Compound, Space group, Case, Theory, me* [m_0]
AgBiOS, "P4/nmm, tetragonal", -, ML-DFT-r2SCAN, 0.266
KIBrF, "R3m, rhombohedral", -, ML-r²SCAN+rVV10, 0.70
CsCaUBr6, "P-31c, trigonal", -, ML-r²SCAN+U+rVV10, 8.4
KYMnBr6, "P312, trigonal", -, ML-r²SCAN+U+rVV10, 5.1
MnTlZn2F7, "I-4c2, tetragonal", -, ML-r²SCAN+U+rVV10, 0.75
SrAlH5, "Pnma, orthorhombic", -, ML-DFT-r2SCAN, 0.62
CaSrLaBO6, "Pc, monoclinic", -, ML-DFT-r2SCAN, 3.6
La3N4H3, "R-3, rhombohedral", carriers: electrons, "ML-HSE06 with spin-orbit coupling where it matters, over all directions", 0.86
YInGeS4, "P21, monoclinic", -, ML-r²SCAN+rVV10, 0.84
MgB4O6F2, "P42/m, tetragonal", -, ML-r²SCAN+rVV10, 0.64
Ag8Zn16Al7SbS32, "I-42m, tetragonal", -, "ML-r²SCAN, without spin-orbit coupling, over all directions", 0.47
Bi4Nb2O11, "P-1, triclinic", -, "ML-r²SCAN, without spin-orbit coupling", 2.37
ZnGeSb2, "I-42d, tetragonal", -, ML-r²SCAN+rVV10, 0.076
Li10Ti2AgPO12, "P-1, triclinic", -, ML-DFT-r2SCAN, 4.2
Tl2TcCl6, Fm-3m, -, ML-r²SCAN+rVV10, 1.85
BaTe8As2Pb4, "P1, triclinic", -, ML-r²SCAN+rVV10, 0.40